Predictions of a model fitted to DFT (not first-principles results):

Calculations on Rb4NaF6 (R-3c, No. 167) with ML-r²SCAN yield a formation energy per atom of -2.67 eV atom⁻¹.
With ML-r²SCAN, we obtain for amorphous SiO2/HfO2 with an oxide layer of 50% Mg and 50% V (remark: a learned potential made the glass; this method failed a lab check; the HfO2 is largely crystalline) a Vt shift of -0.202 V.